{"formula": "(010) SnAg4Se4 surface", "sg": "Imm2, no. 44", "xc": "ML-r2SCAN+rVV10", "E_vac − E_VBM [eV]": 5.48}
{"formula": "Ca3UO6", "sg": "R-3", "xc": "ML-r2SCAN", "εs": 10.4}
{"formula": "BaCa3Zn4", "sg": "P4/mmm", "case": "(112) surface", "xc": "ML-r2SCAN", "work function [eV]": 2.81}
{"formula": "(001) U3Co2N5 surface", "sg": "Immm, no. 71", "xc": "ML-RPBE", "ΔE_H (RPBE) [eV]": -0.04}
{"formula": "ZrNCl monolayer in contact with Pd(100)", "xc": "ML-r2SCAN+rVV10 with HSE06 band edges", "remark": "this method failed a lab check", "Ec − EF at the interface [eV]": 0.20}
{"formula": "CoBC metallic glass (atomic ratio Co:B:C = 65:20:15)", "xc": "ML-r2SCAN", "remark": "a learned potential made the glass", "formation energy E_f [eV/atom]": 0.15}
{"formula": "AlP (aluminum monophosphide)", "sg": "F-43m, no. 216", "case": "point defect Lu_Al", "xc": "an ML model of the study of a defect (r2SCAN+rVV10, against HSE06's band edges, with one trapped carrier's self-interaction removed)", "remark": "further charges may be stable", "E_form (mid-gap Fermi level, growth conditions favoring the defect) [eV]": 1.87}
{"formula": "a-Al–La–Si–Ta–O–N (20.9 at.% Al, 9.6 at.% La, 5.2 at.% Si, 4.4 at.% Ta, 44.9 at.% O and 15 at.% N)", "xc": "ML-r2SCAN+rVV10", "remark": "a learned potential made the glass", "mass density (ρ) [g/cm^3]": 4.84}
{"formula": "Al8W2Zn", "sg": "C2/m, no. 12", "xc": "ML-r2SCAN", "predicted band gap Eg [eV]": 0.00}
{"formula": "a-ZrO2 with a TaPt overlayer", "xc": "ML-r2SCAN", "remark": "a learned potential made the glass", "unrelaxed Wad [J/m^2]": 3.27}
{"formula": "TiZn2–ZnTe(001) interface", "xc": "ML-r2SCAN with HSE06 band edges", "remark": "this method failed a lab check", "Ec − EF at the interface [eV]": 1.29}
{"formula": "Y3HgS7O3", "sg": "Pnma", "xc": "ML-r2SCAN and r2SCAN+rVV10", "εs": 13.2}
{"formula": "amorphous As30Ge26Se33S11", "xc": "ML-r2SCAN+D3", "remark": "a learned potential made the glass", "energy of formation [eV/atom]": -0.07}
{"formula": "β-In0.25Al0.75GaO3/β-Ga1.25Al0.75O3 on β-AlIn0.5Ga0.5O3(010)", "xc": "an ML model of a dielectric-dependent hybrid+SOC", "remark": "this method failed a lab check", "conduction-band edge of the second layer above that of the first layer [eV]": 0.22}
{"formula": "amorphous Si58Sr28Al14 oxynitride with 60% N", "xc": "ML-r2SCAN with HSE06's shift", "remark": "a learned potential made the glass; this method failed a lab check", "predicted Tauc gap energy ET [eV]": 4.45}
{"formula": "YLa2Te3", "sg": "P-62m, no. 189", "xc": "ML-r2SCAN, quasi-harmonic to first order", "r2SCAN-calculated average linear thermal expansivity at T = 300 K [ppm/K]": 11.8}
{"formula": "AgTlTaNpSe5", "sg": "Pnma, no. 62", "case": "temperature: 300", "xc": "ML-r2SCAN+rVV10", "directionally averaged lattice thermal conductivity κl at 300 K for a monoisotopic composition (Peierls–Boltzmann equation, r2SCAN) [W/(m K)]": 0.50}
{"formula": "face-centered cubic gold", "case": "dilute V solute", "xc": "ML-r2SCAN", "solution energy referenced to the solute's elemental chemical potential [eV]": -0.27}
{"formula": "PdSn4–AlGaSb2(001) interface", "xc": "ML-r2SCAN", "γ_int [J/m^2]": 0.43}
{"formula": "amorphous Sb30As17Ge16Te37", "xc": "ML-r2SCAN+rVV10", "remark": "a learned potential made the glass", "Young's modulus E [GPa]": 26.1}
{"formula": "ZnBe2S3", "sg": "F-43m, no. 216", "xc": "ML-r2SCAN, quasi-harmonic to first order", "r2SCAN-calculated average linear thermal expansivity at T = 300 K [ppm/K]": 7.2}
{"formula": "CaNb2O4(011) (Pbcm)/TlInSe2(110) (I4/mcm)", "xc": "ML-r2SCAN+rVV10 with HSE06 band edges", "valence-band edge of the film above that of the substrate [eV]": 0.87}
{"formula": "RuCa2H6", "sg": "Fm-3m, no. 225", "xc": "ML-r2SCAN", "ε∞": 4.24}
{"formula": "Cr2Mg3F12", "sg": "P21/c, no. 14", "xc": "ML-r2SCAN", "remark": "without LO-TO splitting", "highest Γ-point phonon frequency [cm⁻¹]": 668}
{"formula": "a-Y–Al–Sc–Si–O (13.2 at.% Y, 12.4 at.% Al, 7 at.% Sc, 6.2 at.% Si and 61.2 at.% O)", "xc": "ML-HSE06", "remark": "a learned potential made the glass", "predicted Eg (with band tails) [eV]": 5.44}
{"formula": "(001) AgPtFe2 surface", "sg": "Pmma, no. 51", "xc": "ML-r2SCAN", "surface energy σ [J/m^2]": 1.00}
{"formula": "YScTe2Se2", "sg": "P21/c", "case": "Y on Te's site", "xc": "ML-r2SCAN with HSE06 band edges", "remark": "further charges may be stable", "(0/1-) defect level above the top of the valence band [eV]": 0.56}
{"formula": "CaS(100) (Fm-3m) on a SrAu2O4(110) (I41/a) substrate", "xc": "ML-r2SCAN+rVV10", "remark": "this method failed a lab check", "interfacial work of separation [J/m^2]": 1.31}
{"formula": "GeO2 (germanium oxide)", "sg": "P3221, no. 154", "case": "point defect Cl_O", "xc": "ML-r2SCAN", "remark": "further charges may be stable", "(1+/0) defect level above the top of the valence band [eV]": 4.27}
{"formula": "Co(10-11) (P63/mmc)/ZnO2H2(001) (P212121) interface", "xc": "ML-r2SCAN+rVV10 with HSE06 band edges", "remark": "this method failed a lab check", "Ec − EF at the interface [eV]": 1.55}
{"formula": "P63/mmc Ho(10-10) on F-43m HfPdSn(100)", "xc": "ML-r2SCAN+rVV10 with HSE06 band edges", "remark": "this method failed a lab check; 4f levels left out", "Ec − EF at the interface [eV]": 0.16}
{"formula": "a-Si–Hf–O–N (29 at.% Si, 5.5 at.% Hf, 58.3 at.% O and 7.2 at.% N)", "xc": "ML-r2SCAN+rVV10", "remark": "a learned potential made the glass", "formation energy E_f [eV/atom]": -2.81}